Sc2YNiIr2Ga3 [Amm2] / ML-DFT-r2SCAN / lowest plasmon energy: 15 eV
Ca2LaPt3Si4 [P-4m2] / ML-DFT-r2SCAN / lowest plasmon energy: 15 eV
Ru3Sb [C2/m] / ML-DFT-r2SCAN / lowest plasmon energy: 21 eV
MgZr2Ru5B2 [P-3m1] / ML-DFT-r2SCAN / lowest plasmon energy: 16 eV
MnVSe3 [P21/m] / ML-DFT-r2SCAN / lowest plasmon energy: 20 eV
Sr2MgPd4Fe3 [P-4m2] / ML-DFT-r2SCAN / lowest plasmon energy: 9 eV
La12SnGe7Pt16Au8 [P-3m1] / ML-DFT-r2SCAN / lowest plasmon energy: 12 eV
Pt5ZnCs [P4/mmm] / ML-DFT-r2SCAN / lowest plasmon energy: 16 eV